# Surrogate-model predictions for materials that may not exist (not first-principles results)

| formula | functional | remark | result |
|---|---|---|---|
| rhombohedral RbTmS2(0001)/rhombohedral YOF(0001) | ML-r2SCAN+rVV10 with HSE06 band edges | 4f levels left out | valence band discontinuity ΔE_v (positive if higher in RbTmS2) 5.4 eV |
| fluorite ThO2(110)/rhombohedral Sb2Te3(0001) | ML-r2SCAN+rVV10 with HSE06 band edges | - | valence band discontinuity ΔE_v (positive if higher in ThO2) -1.3 eV |
| cubic HfO2(111)/cubic GaAs(110) | ML-r2SCAN+rVV10 with HSE06 band edges | - | valence band discontinuity ΔE_v (positive if higher in HfO2) -3.1 eV |
| Pmn21 Ag3PS4(010) on P42/m PdS(001) | ML-r2SCAN+rVV10 with HSE06 band edges | - | valence band discontinuity ΔE_v (positive if higher in Ag3PS4) 0.0 eV |
| orthorhombic LaOS(201)/orthorhombic antiperovskite Sr3SiO(001) | ML-r2SCAN+rVV10 with HSE06 band edges | - | valence band discontinuity ΔE_v (positive if higher in LaOS) -1.7 eV |
| chalcopyrite AgAlTe2(101)/half-Heusler LiZnP(110), lattice match 2 | ML-r2SCAN+rVV10 with HSE06 band edges | - | valence band discontinuity ΔE_v (positive if higher in AgAlTe2) -0.3 eV |
| PuBr3-type DyCl3(001)/hexagonal BN(0001) | ML-r2SCAN+rVV10 with HSE06 band edges | 4f levels left out | valence band discontinuity ΔE_v (positive if higher in DyCl3) -2.0 eV |
| perovskite LaRhO3(110)/cubic RbGeI3(110) | ML-r2SCAN+rVV10 with HSE06 band edges | - | valence band discontinuity ΔE_v (positive if higher in LaRhO3) -1.4 eV |
| orthorhombic Sb2Se3(100)/monoclinic Zn3Mo2O9(001) | ML-r2SCAN+rVV10 with HSE06 band edges | - | valence band discontinuity ΔE_v (positive if higher in Sb2Se3) 1.6 eV |
| cubic SrCl2(111)/hexagonal CaP(10-10) | ML-r2SCAN+rVV10 with HSE06 band edges | - | valence band discontinuity ΔE_v (positive if higher in SrCl2) -4.5 eV |
| cubic SrCl2(110)/antifluorite K2Te(110), lattice match 2 | ML-r2SCAN+rVV10 with HSE06 band edges | - | valence band discontinuity ΔE_v (positive if higher in SrCl2) -3.1 eV |
| cubic NaCl(100)/trirutile MgSb2O6(001), lattice match 2 | ML-r2SCAN+rVV10 with HSE06 band edges | - | valence band discontinuity ΔE_v (positive if higher in NaCl) -0.8 eV |
| hexagonal MgTe(10-10)/rhombohedral YOF(0001) | ML-r2SCAN+rVV10 with HSE06 band edges | - | valence band discontinuity ΔE_v (positive if higher in MgTe) 2.8 eV |
| orthorhombic Na2S5(110)/tetragonal CuInSe2(110) | ML-r2SCAN+rVV10 with HSE06 band edges | - | valence band discontinuity ΔE_v (positive if higher in Na2S5) -0.9 eV |
| cubic ZnSe(110)/monoclinic Ba3P14(010), lattice match 3 | ML-r2SCAN+rVV10 with HSE06 band edges | - | valence band discontinuity ΔE_v (positive if higher in ZnSe) 0.1 eV |
| rock-salt KI(110)/cubic GaAs(111)B | ML-r2SCAN+rVV10 with HSE06 band edges | - | valence band discontinuity ΔE_v (positive if higher in KI) -1.9 eV |